Machine-learning estimates (not simulated directly):

CrS6Tm2Y (P21/c) by ML-r2SCAN and PBEsol+U => electronic dielectric constant 9.0
Ca5SeTe4 (Imm2) by ML-r2SCAN+rVV10 => modulus of rigidity (G) 18.1 GPa
B3C4Tm4 (P-1) by ML-r2SCAN meta-GGA => modulus of rigidity (G) 65 GPa
HGe2O3F3 (P3), (0001) surface by ML-r2SCAN meta-GGA => surface energy γ 0.21 J/m²
CdSTeZn (R3m) by ML-r2SCAN+rVV10 (remark: without LO-TO splitting) => highest optical phonon frequency at Γ 280 cm^-1
Cr(110) on SnO2(101) (rutile structure) by ML-r2SCAN+rVV10 with HSE06 band edges => electron Schottky barrier -0.37 eV
Cr3Mo2W (Cmmm) by ML-r2SCAN meta-GGA => compression modulus 260 GPa
a-Al0.8Cu0.2O1.4 in contact with monolayer WS2 by ML-r2SCAN with hybrid band edges (remark: a learned potential made the glass; this method failed a lab check) => ΔE_c (Al0.8Cu0.2O1.4 relative to WS2) 1.43 eV
Sc4In3Se (P2/c), (111) surface by ML-r2SCAN+rVV10 => vacuum work function 3.79 eV
P14S21Sb2Se3 (C2), neutral V_P, phosphorus-rich environment by ML-r2SCAN+rVV10 => formation enthalpy 0.98 eV
Y5B3 (P63/mcm), neutral B vacancy, B-rich by ML-r2SCAN meta-GGA => formation enthalpy 0.76 eV
LuNbO4 (C2/c), interstitial B by an ML model of the study of a defect (r2SCAN, against HSE06's band edges) (remark: further charges may be stable) => formation energy of the defect with the Fermi level at mid-gap, under growth conditions that favour it 0.03 eV